Rough figures, taken from calculations and perturbed at random

bulk hexagonal BN, +1 state of Co in interstitial configuration, unpaired electrons: 2 by approximate r2SCAN => migration barrier (within the (0 0 1) plane) 1.38 eV